Estimates for ideal, clean interfaces

ML-predicted r²SCAN+rVV10 run on rutile RuO2(101)/TiO2(101) (P42/mnm) interface (remark: this method failed a lab check: work of separation) finished: interfacial work of separation = 2.98 J m⁻²
ML-predicted r²SCAN+rVV10 run on Fm-3m Co2MnAl(110) on Fd-3m ZnAl2O4(110) (remark: this method failed a lab check: work of separation) finished: interfacial work of separation = 1.7 J m⁻²
ML-predicted r²SCAN+rVV10 run on Heusler Co2FeSi(111)/tetragonal BaHI(001) interface (remark: this method failed a lab check: work of separation) finished: interfacial work of separation = 0.5 J m⁻²
ML-predicted r²SCAN+rVV10 run on Pnma ThS2(100) on Pa-3 ZnSe2(100) finished: interfacial work of separation = 0.53 J m⁻²
ML-predicted r²SCAN+rVV10 run on tetragonal Hf3Ge2(100)/hexagonal MoC(10-10) interface finished: interfacial work of separation = 3.88 J m⁻²
ML-predicted r²SCAN+rVV10 run on Pm-3m HfRu(110) on Fm-3m NbN(100) finished: interfacial work of separation = 3.22 J m⁻²
ML-predicted r²SCAN+rVV10 run on film of Ta(110) on BaWO4(001) (scheelite type) (remark: this method failed a lab check: a work of adhesion's change between two substrates) finished: interfacial work of separation = 1.68 J m⁻²
ML-predicted r²SCAN+rVV10 run on α2-Ti3Al(0001)/cubic KZnF3(110) interface (remark: this method failed a lab check: work of separation) finished: interfacial work of separation = 2.05 J m⁻²